Estimates, from a fitted model

# ML-estimated energy gap [eV]; ML-estimated static permittivity
Ta2Se2O9 = 4.1 20.2
RbCdSiO3F = 5.1 8.9
K2Ge3(BiS5)2 = 2.0 19.4
Tl0.1Ga0.9N = 2.6 11.3
CsY0.9La0.1ZnTe3 = 1.8 12.2
As3ZrGe3 (Pmc2_1) = 0.57 30.0
W2SeS3 = 1.9 11.5
Ca3AlP3 = 1.8 14.9